A fitted model's guesses:

Crystal	Method	Remark	Formation energy relative to the pure elements [eV atom⁻¹]
silicon zirconium boron oxynitride glass (Zr/(Si+Zr+B) = 0.14, B/(Si+Zr+B) = 0.07, N/(N+O) = 0.46)	ML-r2SCAN+rVV10	a learned potential made the glass	-2.06
Ti0.41Ge0.37Se0.22 glass	ML-r2SCAN+rVV10	a learned potential made the glass	-0.52
Mg0.7Ti0.3O1.3 glass	ML-r2SCAN+rVV10	a learned potential made the glass	-3.08
In0.46Sn0.25B0.15Zn0.14O1.555 glass	ML-r2SCAN+rVV10	a learned potential made the glass	-1.86
silicon calcium oxynitride glass (Ca/(Si+Ca) = 0.35, N/(N+O) = 0.35)	ML-r2SCAN+rVV10	a learned potential made the glass	-2.45
aluminum silicon oxynitride glass (Si/(Al+Si) = 0.08, N/(N+O) = 0.48)	ML-r2SCAN+rVV10	a learned potential made the glass	-2.25
amorphous In84Sn10As6 oxide	ML-r2SCAN+rVV10	a learned potential made the glass	-1.78
Ni0.56La0.44 glass	ML-r2SCAN meta-GGA	a learned potential made the glass	-0.24
Ta0.41Ti0.35W0.24O2.445 glass	ML-r2SCAN+rVV10	a learned potential made the glass	-2.89
Si0.66Sc0.34O1.83 glass	ML-r2SCAN+rVV10	a learned potential made the glass	-3.21
Sn0.72Si0.16Zn0.06In0.06O1.91 glass	ML-r2SCAN+rVV10	a learned potential made the glass	-1.91
La0.65Nb0.35O1.85 glass	ML-r2SCAN+rVV10	a learned potential made the glass	-3.48
Al0.62Bi0.26Si0.12O1.56 glass	ML-r2SCAN+rVV10	a learned potential made the glass	-2.70
Ge0.12Sb0.44Te0.44 glass	ML-r2SCAN+rVV10	a learned potential made the glass	0.06
Ni0.54W0.14B0.32 glass	ML-r2SCAN meta-GGA	a learned potential made the glass	-0.09
Sn0.5Ga0.15Te0.28Se0.07 glass	ML-r2SCAN+rVV10	a learned potential made the glass	-0.06
Fe0.79B0.17C0.04 glass	ML-r2SCAN meta-GGA	a learned potential made the glass	0.07
Ta0.56P0.44O2.5 glass	ML-r2SCAN+rVV10	a learned potential made the glass	-2.73
B0.43Al0.4Ba0.17O1.415 glass	ML-r2SCAN+rVV10	a learned potential made the glass	-2.99
Si0.07P0.12Se0.81 glass	ML-r2SCAN+rVV10	a learned potential made the glass	-0.03
amorphous N52O25Zr23 at 2.609 g/cm³	ML-r2SCAN+rVV10	a learned potential made the glass	-1.69
Sn0.03Sb0.05Te0.25Se0.67 glass	ML-r2SCAN+rVV10	a learned potential made the glass	0.04
amorphous Si64Zn15W11Ga10 oxide	ML-r2SCAN+rVV10	a learned potential made the glass	-2.61
In0.53Sn0.28Al0.19O1.64 glass	ML-r2SCAN+rVV10	a learned potential made the glass	-2.03
Ge0.33Te0.46S0.21 glass	ML-r2SCAN+rVV10	a learned potential made the glass	-0.04
Si-H-N glass (9 at.% H and 8 at.% N, balance Si, 2.337 g/cc)	ML-r2SCAN+rVV10	a learned potential made the glass	0.11
amorphous Si76Al18B6 oxynitride with 50% N	ML-r2SCAN+rVV10	a learned potential made the glass	-1.94
amorphous Si23Sn2Te75	ML-r2SCAN+rVV10	a learned potential made the glass	0.04
As0.42Sb0.18Se0.4 glass	ML-r2SCAN+rVV10	a learned potential made the glass	-0.02
amorphous Al45Si34La12Ca9 oxynitride with 17% N	ML-r2SCAN+rVV10	a learned potential made the glass	-2.88
Si-N-H glass (32 at.% N and 6 at.% H, balance Si, 2.312 g/cc)	ML-r2SCAN+rVV10	a learned potential made the glass	-0.41
Zr0.64La0.25B0.11 glass	ML-r2SCAN meta-GGA	a learned potential made the glass	0.06